Estimated by a model fitted to DFT

Formula; Symmetry; Case; Method; Remark; Result
diamond cubic Si; Fd-3m; Au on Si's site next to Zn on Si's site; surrogate HSE06; shallow levels aren't counted; (+1/0) donor level above the valence band 0.14 eV
MgO; Fm-3m; Ga on Mg's site next to Te on O's site; estimated HSE06; shallow levels aren't counted; (+5/+3) transition level above the valence band 0.11 eV